InAs/HgCdSe (Hg content 68.75%) heterojunction, coherently strained to (110)-oriented GaSb / ML-HSE06 + SOC (remark: this method failed a lab check) / valence band discontinuity ΔE_v (positive if higher in InAs) 0.23 eV
CdTe0.875Se0.125/In0.125Al0.875As on InP(110) / ML-HSE06 + SOC (remark: this method failed a lab check) / valence band discontinuity ΔE_v (positive if higher in CdTe₀.₈₇₅Se₀.₁₂₅) 0.56 eV
AlAs0.5625P0.4375/GaAs0.5P0.5 on GaAs(001) / ML-HSE06 + SOC (remark: this method failed a lab check) / valence band discontinuity ΔE_v (positive if higher in AlAs₀.₅₆₂₅P₀.₄₃₇₅) -0.58 eV
InAsP (P content 50%)/In₀.₅₆₂₅Al₀.₁₈₇₅Ga₀.₂₅As heterojunction, coherently strained to (001)-oriented AlAs / ML-HSE06 + SOC (remark: this method failed a lab check) / valence band discontinuity ΔE_v (positive if higher in InAs₀.₅P₀.₅) -0.03 eV
ZnSTe (Te content 50%)/GaAs heterojunction, coherently strained to (001)-oriented GaSb₀.₁₂₅P₀.₈₇₅ / ML-HSE06 + SOC (remark: this method failed a lab check) / valence band discontinuity ΔE_v (positive if higher in ZnS₀.₅Te₀.₅) -0.36 eV
GaAs/Al₀.₃₁₂₅Ga₀.₆₈₇₅As₀.₈₇₅Sb₀.₁₂₅ heterojunction, coherently strained to (001)-oriented GaAs / ML-HSE06 + SOC (remark: this method failed a lab check) / valence band discontinuity ΔE_v (positive if higher in GaAs) -0.06 eV
Ge/GaPSb (Sb content 43.75%) heterojunction, coherently strained to (110)-oriented AlAs / ML-HSE06 + SOC (remark: this method failed a lab check) / valence band discontinuity ΔE_v (positive if higher in Ge) 0.31 eV
InAlAs (In content 93.75%)/Al₀.₃₁₂₅Ga₀.₆₈₇₅As₀.₃₇₅Sb₀.₆₂₅ heterojunction, coherently strained to (001)-oriented GaSb / ML-HSE06 + SOC (remark: this method failed a lab check) / valence band discontinuity ΔE_v (positive if higher in In₀.₉₃₇₅Al₀.₀₆₂₅As) -0.38 eV
Zn₀.₅Cd₀.₅Se₀.₁₂₅Te₀.₈₇₅/InAlSb (In content 18.75%) heterojunction, coherently strained to (110)-oriented InP₀.₅₆₂₅Sb₀.₄₃₇₅ / ML-HSE06 + SOC (remark: this method failed a lab check) / valence band discontinuity ΔE_v (positive if higher in Zn₀.₅Cd₀.₅Se₀.₁₂₅Te₀.₈₇₅) -0.54 eV
InGaAs (In content 81.25%)/Al₀.₃₁₂₅Ga₀.₆₈₇₅As₀.₅Sb₀.₅ heterojunction, coherently strained to (001)-oriented In₀.₇₅Al₀.₂₅As / ML-HSE06 + SOC (remark: this method failed a lab check) / valence band discontinuity ΔE_v (positive if higher in In₀.₈₁₂₅Ga₀.₁₈₇₅As) -0.24 eV
CdSe/Cd₀.₅₆₂₅Mg₀.₄₃₇₅S₀.₇₅Se₀.₂₅ heterojunction, coherently strained to (001)-oriented Zn₀.₃₇₅Cd₀.₆₂₅Se / ML-HSE06 + SOC (remark: this method failed a lab check) / valence band discontinuity ΔE_v (positive if higher in CdSe) 0.71 eV
InAsP (P content 43.75%)/HgCdS (Hg content 12.5%) heterojunction, coherently strained to (110)-oriented InP₀.₉₃₇₅Sb₀.₀₆₂₅ / ML-HSE06 + SOC (remark: this method failed a lab check) / valence band discontinuity ΔE_v (positive if higher in InAs₀.₅₆₂₅P₀.₄₃₇₅) 1.11 eV
In₀.₄₃₇₅Ga₀.₅₆₂₅As₀.₇₅P₀.₂₅/In₀.₁₈₇₅Al₀.₇₅Ga₀.₀₆₂₅P heterojunction, coherently strained to (001)-oriented GaAs / ML-HSE06 + SOC (remark: this method failed a lab check) / valence band discontinuity ΔE_v (positive if higher in In₀.₄₃₇₅Ga₀.₅₆₂₅As₀.₇₅P₀.₂₅) 0.83 eV
InGaSb (In content 25%)/Al₀.₅₆₂₅Ga₀.₄₃₇₅As₀.₁₂₅Sb₀.₈₇₅ heterojunction, coherently strained to (110)-oriented GaSb / ML-HSE06 + SOC (remark: this method failed a lab check) / valence band discontinuity ΔE_v (positive if higher in In₀.₂₅Ga₀.₇₅Sb) 0.41 eV
GaAs/Al₀.₈₁₂₅Ga₀.₁₈₇₅As₀.₉₃₇₅P₀.₀₆₂₅ heterojunction, coherently strained to (110)-oriented Ge / ML-HSE06 + SOC (remark: this method failed a lab check) / valence band discontinuity ΔE_v (positive if higher in GaAs) 0.51 eV
InGaAs (In content 62.5%)/GaAsSb (Sb content 31.25%) heterojunction, coherently strained to (001)-oriented InP / ML-HSE06 + SOC (remark: this method failed a lab check) / valence band discontinuity ΔE_v (positive if higher in In₀.₆₂₅Ga₀.₃₇₅As) -0.30 eV
Hg₀.₃₇₅Cd₀.₁₂₅Mg₀.₅Te/Hg₀.₅Zn₀.₂₅Mg₀.₂₅Te heterojunction, coherently strained to (001)-oriented CdTe / ML-HSE06 + SOC (remark: this method failed a lab check) / valence band discontinuity ΔE_v (positive if higher in Hg₀.₃₇₅Cd₀.₁₂₅Mg₀.₅Te) -0.25 eV
Ge/InAlP (In content 68.75%) heterojunction, coherently strained to (001)-oriented GaAs / ML-HSE06 + SOC (remark: this method failed a lab check) / valence band discontinuity ΔE_v (positive if higher in Ge) 1.08 eV
In₀.₆₈₇₅Al₀.₂₅Ga₀.₀₆₂₅As/Al₀.₈₁₂₅Ga₀.₁₈₇₅As₀.₆₈₇₅Sb₀.₃₁₂₅ heterojunction, coherently strained to (001)-oriented InP / ML-HSE06 + SOC (remark: this method failed a lab check) / valence band discontinuity ΔE_v (positive if higher in In₀.₆₈₇₅Al₀.₂₅Ga₀.₀₆₂₅As) -0.06 eV
GeSn (Sn content 12.5%)/Si₀.₃₄₃₇₅Ge₀.₅₆₂₅Sn₀.₀₉₃₇₅ heterojunction, coherently strained to (110)-oriented Si₀.₇₅Ge₀.₂₅ / ML-HSE06 + SOC (remark: this method failed a lab check) / valence band discontinuity ΔE_v (positive if higher in Ge₀.₈₇₅Sn₀.₁₂₅) 0.40 eV
GaPSb (Sb content 62.5%)/In₀.₆₂₅Al₀.₃₇₅As₀.₇₅Sb₀.₂₅ heterojunction, coherently strained to (110)-oriented GaSb / ML-HSE06 + SOC (remark: this method failed a lab check) / valence band discontinuity ΔE_v (positive if higher in GaP₀.₃₇₅Sb₀.₆₂₅) 0.39 eV
AlAs/In0.125Ga0.875As on GaAs0.875Sb0.125(001) / ML-HSE06 + SOC (remark: this method failed a lab check) / valence band discontinuity ΔE_v (positive if higher in AlAs) -0.58 eV
InGaP (In content 18.75%)/InAlSb (In content 31.25%) heterojunction, coherently strained to (110)-oriented InAs / ML-HSE06 + SOC (remark: this method failed a lab check) / valence band discontinuity ΔE_v (positive if higher in In₀.₁₈₇₅Ga₀.₈₁₂₅P) -0.46 eV
InAsSb (Sb content 25%)/InGaP (In content 75%) heterojunction, coherently strained to (001)-oriented In₀.₈₇₅Al₀.₁₂₅P / ML-HSE06 + SOC (remark: this method failed a lab check) / valence band discontinuity ΔE_v (positive if higher in InAs₀.₇₅Sb₀.₂₅) 0.94 eV
InAs0.75P0.25/AlSb on GaSb(001) / ML-HSE06 + SOC (remark: this method failed a lab check) / valence band discontinuity ΔE_v (positive if higher in InAs₀.₇₅P₀.₂₅) -0.25 eV
AlAsSb (Sb content 87.5%)/AlAsP (P content 50%) heterojunction, coherently strained to (110)-oriented GaAs₀.₆₂₅P₀.₃₇₅ / ML-HSE06 + SOC (remark: this method failed a lab check) / valence band discontinuity ΔE_v (positive if higher in AlAs₀.₁₂₅Sb₀.₈₇₅) 1.51 eV
CdSe/Cd₀.₈₁₂₅Mg₀.₁₈₇₅S₀.₅₆₂₅Se₀.₄₃₇₅ heterojunction, coherently strained to (001)-oriented CdS₀.₁₂₅Se₀.₈₇₅ / ML-HSE06 + SOC (remark: this method failed a lab check) / valence band discontinuity ΔE_v (positive if higher in CdSe) 0.31 eV
InGaAs (In content 56.25%)/In₀.₄₃₇₅Al₀.₅₆₂₅As₀.₁₈₇₅P₀.₈₁₂₅ heterojunction, coherently strained to (001)-oriented In₀.₂₅Ga₀.₇₅As / ML-HSE06 + SOC (remark: this method failed a lab check) / valence band discontinuity ΔE_v (positive if higher in In₀.₅₆₂₅Ga₀.₄₃₇₅As) 0.71 eV
Al0.1875Ga0.8125N/GaSb on GaN(0001) / ML-HSE06 + SOC (remark: this method failed a lab check) / valence band discontinuity ΔE_v (positive if higher in Al₀.₁₈₇₅Ga₀.₈₁₂₅N) -2.00 eV
In₀.₈₇₅Al₀.₁₂₅As₀.₈₁₂₅P₀.₁₈₇₅/InAs heterojunction, coherently strained to (001)-oriented In₀.₇₅Al₀.₂₅P / ML-HSE06 + SOC (remark: this method failed a lab check) / valence band discontinuity ΔE_v (positive if higher in In₀.₈₇₅Al₀.₁₂₅As₀.₈₁₂₅P₀.₁₈₇₅) -0.21 eV
AlAsSb (Sb content 31.25%)/In₀.₁₂₅Ga₀.₈₇₅P₀.₈₇₅Sb₀.₁₂₅ heterojunction, coherently strained to (110)-oriented GaAs / ML-HSE06 + SOC (remark: this method failed a lab check) / valence band discontinuity ΔE_v (positive if higher in AlAs₀.₆₈₇₅Sb₀.₃₁₂₅) 0.20 eV
In0.9375Ga0.0625As/In0.4375Al0.5625Sb on GaSb(001) / ML-HSE06 + SOC (remark: this method failed a lab check) / valence band discontinuity ΔE_v (positive if higher in In₀.₉₃₇₅Ga₀.₀₆₂₅As) -0.49 eV